Estimates, from a fitted model

# ML-estimated elastic constant C44 [GPa]; ML-estimated atomic volume [Å³]; ML-estimated modulus of elasticity [GPa]; ML-estimated thermal conductivity k [W/(m K)]; ML-estimated characteristic Debye temperature [K]
Ti6Mg = 51 18.07 120 13.8 411
Ta6AlTe6AsO31 = 41.3 14.11 100 1.73 328
FeAlMo = 108 13.59 250 13.3 478
Fe0.3Mn0.7 = 120 12.12 190 10.9 430
Zr$_{0.8}$Hf$_{0.2}$C$_{0.94}$ = 166 13.13 410 30.6 660
RbAs$_3$ = 7.4 32.9 19 1.17 151
Pd$_{0.8}$Fe$_{0.2}$ = 90 14.31 170 44.0 296
Zn0.74Fe0.18Ca0.08Cr1.98Rh0.01O4 = 93 10.43 200 5.9 570
Sc2(GeN2)3 = 98 12.12 250 12.5 609
AuK$_4$I$_3$Cl$_4$ = 4.78 34.0 16 0.489 132
Ni$_{31}$Mn$_{12}$ = 121 11.75 210 55 439
SrCo3F11 = 24.2 13.14 59 2.03 317
CoCdRb$_3$Br$_7$ = 6.7 32.7 19 0.55 141
Mg$_{0.99}$Zn$_{0.01}$O$_2$H$_2$ = 22.6 8.18 90 15.0 586
InTlAs$_2$ = 34.4 28.4 63 5.6 209
RhCo$_3$ = 112 11.92 230 95 426
CsKCl$_2$ = 5.3 34.9 22 1.38 176
Ni0.71Au0.29 = 84 12.72 160 65 299
CdTaSbP = 32.8 21.2 100 9.0 210
Te$_{0.92}$Pd$_{0.08}$Br$_4$ = 7.3 35.0 14 0.55 113
Tl3Ag9Sb3Te3P = 13.2 24.8 29 0.302 121
Al$_{0.54}$Pt$_{3.46}$ = 90 14.76 200 32.1 248